Learned estimates of DFT results for known or invented materials (not simulated directly).

monoclinic Sc₄IrRh₃ (Pm)
functional: ML-DFT-r2SCAN
interband contribution to ε_2 at 0.5 eV: 67

tetragonal Zn₃AgCa₂Sb₄ (P-4m2)
functional: ML-r2SCAN+rVV10
interband contribution to ε_2 at 0.5 eV: 14.0

monoclinic Ir₃SrP₂ (C2/m)
functional: ML-DFT-r2SCAN
interband contribution to ε_2 at 0.5 eV: 34.7

cubic AcCu₆O₈Cl (Fm-3m)
functional: ML-r2SCAN+U
interband contribution to ε_2 at 0.5 eV: 8.8

trigonal Sn₆Al₂BTe₃ (P3)
functional: ML-DFT-r2SCAN
interband contribution to ε_2 at 0.5 eV: 5.2

tetragonal Zn₄Pt₄ZrSr (P4mm)
functional: ML-DFT-r2SCAN
interband contribution to ε_2 at 0.5 eV: 70

Rh4Bi4Sn (I4/mmm)
functional: ML-DFT-r2SCAN
interband contribution to ε_2 at 0.5 eV: 66

tetragonal Ga₂Sc₄La (P4₂/mnm)
functional: ML-DFT-r2SCAN
interband contribution to ε_2 at 0.5 eV: 53

tetragonal Sc₂Y₂La (P4/mbm)
functional: ML-DFT-r2SCAN
interband contribution to ε_2 at 0.5 eV: 64

monoclinic Bi₄In₂YBa₂ (C2/m)
functional: ML-r2SCAN+rVV10
interband contribution to ε_2 at 0.5 eV: 17.6

rhombohedral PtTe₆ (R-3)
functional: ML-r2SCAN+rVV10
interband contribution to ε_2 at 0.5 eV: 115

TaPd9Sn2 (P4/mmm)
functional: ML-DFT-r2SCAN
interband contribution to ε_2 at 0.5 eV: 30.1

orthorhombic Sn₄IrRuMg₂ (Amm2)
functional: ML-DFT-r2SCAN
interband contribution to ε_2 at 0.5 eV: 38.3

cubic Au₄Pt₃Pd₃₆La₁₈Ca₂ (Im-3m)
functional: ML-DFT-r2SCAN
interband contribution to ε_2 at 0.5 eV: 57

monoclinic InIrCa (C2/m)
functional: ML-DFT-r2SCAN
interband contribution to ε_2 at 0.5 eV: 43.1

HfIn2 (Cmmm)
functional: ML-DFT-r2SCAN
interband contribution to ε_2 at 0.5 eV: 46

Ca2Mg8Al6Pt17 (Cmmm)
functional: ML-DFT-r2SCAN
interband contribution to ε_2 at 0.5 eV: 83

Zr2Pt5Mg5 (Pmmm)
functional: ML-DFT-r2SCAN
interband contribution to ε_2 at 0.5 eV: 86

orthorhombic Zn₂Sr (Imma)
functional: ML-DFT-r2SCAN
interband contribution to ε_2 at 0.5 eV: 66

cubic IrZr₃ (Pm-3n)
functional: ML-DFT-r2SCAN
interband contribution to ε_2 at 0.5 eV: 93

orthorhombic In₄Ru₂YCa (Amm2)
functional: ML-DFT-r2SCAN
interband contribution to ε_2 at 0.5 eV: 57

tetragonal Fe₃Zn₂Sc₂Mg₂₅La₁₂ (I-4m2)
functional: ML-DFT-r2SCAN
interband contribution to ε_2 at 0.5 eV: 96

Ba2Pt9Sb (P4/mmm)
functional: ML-DFT-r2SCAN
interband contribution to ε_2 at 0.5 eV: 56

triclinic Au₂Rh₂IrNiAl₂ (P1)
functional: ML-DFT-r2SCAN
interband contribution to ε_2 at 0.5 eV: 59